Estimated by a model fitted to DFT

Q: What does ML-estimated HSE06 give for cadmium substituting for gallium paired with iron at a gallium site in CuAu-type InGaAs2 (an ordered alloy)?
A: The pair binding energy (Cd_Ga(-1) + Fe_Ga(0) + h⁺ → Cd_Ga–Fe_Ga(0)) is 0.16 eV.

Task: estimate the ML-predicted HSE06 result for a nearest-neighbor pair of an antimony atom occupying a hafnium site and aluminum replacing a hafnium atom in HfZrO4 (Pc) (an ordered alloy).
Answer: reaction energy gain for Al_Hf(+1) + Sb_Hf(+1) → Al_Hf–Sb_Hf(+2) 0.15 eV

Task: estimate the ML-predicted HSE06 result for substitutional lanthanum on the zirconium sublattice beside carbon in place of one zirconium atom in monoclinic ZrO2.
Answer: binding energy when E_F lies at mid-gap 0.96 eV

Task: estimate the estimated HSE06 result for the first-neighbour pair formed by an interstitial N atom and an empty O lattice site in monoclinic HfO2 (P21/c).
Answer: association energy for v_O(+2) + N_i(+2) → v_O–N_i(+4) -0.22 eV

Q: What does ML-predicted HSE06 give for a single Cu atom replacing Si next to the Si-on-O substitution in α-quartz SiO2 (P3221)?
A: The binding energy (attraction positive) for Cu_Si(-1) + Si_O(0) → Cu_Si–Si_O(-1) is 6.35 eV.

Q: What does estimated HSE06 give for a defect pair of a Te dopant on an O site and a vanadium interstitial in B4 zinc(II) oxide?
A: The binding energy (Te_O⁰ + vanadium_i⁺¹ ⇌ (Te_O–vanadium_i)⁺¹, positive means attraction) is 0.28 eV.

Task: estimate the ML-estimated HSE06 result for Sn substituting for Cu as a nearest neighbour of As occupying one O site in cuprite (Cu2O).
Answer: binding energy with pair and constituents neutral 1.81 eV

Q: What does surrogate HSE06 give for Ge on the Zn sublattice paired with Re at a site normally held by Zn at nearest-neighbour distance in zinc-blende ZnSe?
A: The binding energy (positive if they attract) (Ge_Zn(0) + Re_Zn(+1) → Ge_Zn–Re_Zn(+1)) is 0.39 eV.

Task: estimate the estimated HSE06 result for a nearest-neighbor pair of an iron atom at an interstitial site and phosphorus replacing a selenium atom in 2H-WSe2.
Answer: fixed-charge binding energy for P_Se(-1) + Fe_i(+1) → P_Se–Fe_i(0) 0.65 eV

Q: What does ML-predicted HSE06 give for Y substituting for In directly beside the Zr_Ga substitutional defect in crystalline InGaZnO4, with Ga and Zn ordered in rows?
A: The pair binding energy (Y_In(0) + Zr_Ga(+1) → Y_In–Zr_Ga(+1)) is 0.12 eV.

Q: What does estimated HSE06 give for La on Ge's site next to interstitial Cr in germanium?
A: The fixed-charge binding energy for La_Ge(-1) + Cr_i(+1) → La_Ge–Cr_i(0) is 0.71 eV.

Task: estimate the ML-HSE06 result for the O_N-W_Ga pair in α-GaN.
Answer: binding energy (positive if they attract) (O_N(+1) + W_Ga(+1) → O_N–W_Ga(+2)) -0.44 eV

Task: estimate the ML-HSE06 result for La at a Mo site beside Cl substituting for S in 2H-MoS2 (P63/mmc).
Answer: binding energy associated with Cl_S(+1) + La_Mo(-1) → Cl_S–La_Mo(0) 0.92 eV

Q: What does ML-estimated HSE06 give for Pd on Si's site next to Pd on Si's site in diamond cubic Si (Fd-3m)?
A: The stabilization energy of the pair in Pd_Si(0) + Pd_Si(+1) → Pd_Si–Pd_Si(+1) is 1.19 eV.

Q: What does ML-HSE06 give for a nearest-neighbor pair of an extra, interstitial H atom and Ni at a Sc site in cubic Sc2O3 (Ia-3)?
A: The binding energy of the neutral pair is 4.69 eV.

Q: What does ML-HSE06 give for the nearest-neighbour configuration of the Ru_Si substitutional defect and a single Si vacancy in zinc-blende SiGe (F-43m) (an ordered alloy)?
A: The binding energy of the complex formed via Ru_Si(-1) + v_Si(-2) → Ru_Si–v_Si(-3) is 0.58 eV.